Estimates, from a fitted model

Columns: ML-estimated elastic constant C11 [gigapascals]; ML-estimated total thermal conductivity [W/(m K)]
LaCu = 65, 20
Tl3As0.8Se3P0.2 = 29, 0.32
SeF6 = 9, 1.5
NaGaSe2 = 58, 1.6
VMg2 = 110, 14
Yb0.04Lu0.96AsO4 = 270, 9
MgAs2 = 51, 4.0
Hf0.95Si0.05C0.96 = 490, 30